Values estimated by a neural network for materials that may not exist:

| Compound | Symmetry | System | Functional | Remark | Result |
|---|---|---|---|---|---|
| triclinic RbLa6TiIn2AsO17 | P-1, triclinic | - | ML-r²SCAN | - | hole mass 4.2 m_e |
| CsPu2O6 | Fd-3m | - | ML-r2SCAN, from the Fermi surface | - | mean plasma frequency 1.27 eV |
| amorphous Si72Ta17Al11 oxynitride with 34% N | - | - | ML-r²SCAN | a learned potential made the glass | estimated gap with tail states 2.51 eV |
| Y4Co3Ga | Amm2 | - | ML-r²SCAN | - | energy of formation -0.20 eV/atom |
| monoclinic Ac2H12I3Br3N4 | C2, monoclinic | - | ML-r2SCAN and r2SCAN+rVV10 | - | electronic permittivity 3.39 |
| AlGaAs (Al fraction 0.75)/AlAsP (P fraction 0.9375) (substrate: AlAs0.4375P0.5625(001)) | - | - | ML-HSE06 + spin-orbit coupling | this method failed a lab check | electron barrier from the first layer into the second -0.40 eV |
| tetragonal AgLiIn2P4 | I-4, tetragonal | neutral missing lithium atom, Li-rich limit | ML-r²SCAN | - | defect formation energy 2.29 eV |
| monolayer GaTe on Tl(0001) | - | - | ML-r2SCAN+rVV10 with HSE06 band edges | this method failed a lab check | electron barrier 0.34 eV |
| tetragonal Tc3Co4Ge | I4/mmm, tetragonal | - | ML-r²SCAN | - | estimated band gap 0.00 eV |
| TaMnIn2O7 | Cm | In migration by the vacancy mechanism, charge: 3, path: the easiest | ML-HSE06 on a learned potential's paths | - | migration barrier 1.82 eV |
| In0.9375Al0.0625As0.9375Sb0.0625/AlGaAs (Al fraction 0.8125) (substrate: GaAs(001)) | - | - | ML-HSE06 + spin-orbit coupling | this method failed a lab check | hole barrier from the first layer into the second 0.84 eV |
| tetragonal KRbF3 | I4/mcm, tetragonal | - | ML-r²SCAN | - | hole mass 10.6 m_e |
| orthorhombic La2Sc5Sn | Cmcm, orthorhombic | - | ML-r²SCAN | - | bulk modulus 48.3 GPa |
| tetragonal CuZn2GaTe4 | I-42m, tetragonal | - | ML-r²SCAN | - | mean lattice thermal conductivity with one isotope of each element at 300 K by the Boltzmann equation in r2SCAN 12.3 W/(m K) |
| Mg2ZnAgBi | Pmmm | (101) surface | ML-r²SCAN | - | surface energy 0.51 J/m2 |
| Sc2Al3In3C6 | C2 | C vacancy, in the growth that favours it most | ML-r2SCAN with HSE06 band edges | further charges may be stable | formation energy with Fermi level in mid gap 1.38 eV |